- Pd(111) on Y-ended YB2(11−21) (aluminium diboride structure): ML-r²SCAN+rVV10 (remark: this method failed a lab check) W_sep 3.70 J/m2